Output of a DFT surrogate for possibly hypothetical materials

Within ML-r2SCAN meta-GGA, a (210)-oriented surface of cubic AlMn6Pt in Pm-3, #200 is found to have a work function φ of 4.16 eV.
A (001)-oriented surface of tetragonal CaSbZr in I4/mmm, #139 was studied in ML-DFT (PBEsol), where its work function φ equals 2.30 eV.